an ML model of a learned potential gives melt-quenched amorphous 72.8SiO2–24.6MgO–2.6La2O3 (mol%) a mass density of 2.60 g/cc.
an ML model of a dielectric-dependent hybrid + SOC gives the junction between NaSbO3 and BaxSr1−xTiO3 (x = 0.5), pseudomorphic on LaAl0.75Sc0.25O3(001) (remark: this method failed a lab check) a conduction band lineup (Ba0.5Sr0.5TiO3 measured from NaSbO3) of 0.92 eV.
ML-HSE06 + SOC predicts that CdTe/Hg0.125Cd0.875Te on CdTe(001) (remark: this method failed a lab check) has a conduction band lineup (Hg0.125Cd0.875Te measured from CdTe) of -0.17 eV.
ML-HSE06 predicts that orthorhombic LiMg2SiO3N (space group Pmn21, orthorhombic) has a ΔH_f of -2.31 eV per atom.